Calculated results with some random noise added

monoclinic HfO2, substitutional Sc on the Hf sublattice next to Si at a Hf site by approximate HSE06 (remark: some electrons of Sc_Hf–Si_Hf(-3) may be the host's own; some electrons of Si_Hf(-2) may be the host's own) => energy lowering upon pairing, Sc_Hf(-1) + Si_Hf(-2) → Sc_Hf–Si_Hf(-3) 0.07 eV